These calculated values have been blurred a little, so none is exact

We ran approximate HSE06 on the Sc_Ga-Ga_i complex in wurtzite GaN (remark: Sc_Ga–Ga_i(+1) has rearranged away from the named sites) and found that its binding energy of the +1 complex is 0.43 eV.

We ran approximate HSE06 on a nearest-neighbor pair of Y at a Hf site and W in place of one Hf atom in monoclinic HfO2 and found that its reaction energy gain for W_Hf(0) + Y_Hf(-1) → W_Hf–Y_Hf(-1) is 0.01 eV.

We ran approximate HSE06 on the Be_Si-Mg_Si pair in 4H-SiC [P63mc] (remark: Be_Si–Mg_Si(-4) may not be converged) and found that its binding energy for Be_Si(-2) + Mg_Si(-2) → Be_Si–Mg_Si(-4) is -1.79 eV.

When the 1NN complex of the O monovacancy with Al at a site normally held by Zr in m-ZrO2 is calculated with approximate HSE06 (remark: the host may rearrange around Al_Zr(+1)), the pair binding energy for a Fermi level at the host's own trapped hole's level is 0.52 eV.

We ran approximate HSE06 on B at a site normally held by Al and C at a site normally held by N on neighbouring sites in wurtzite AlN and found that its binding energy (positive if they attract) (between neutral defects) is 0.43 eV.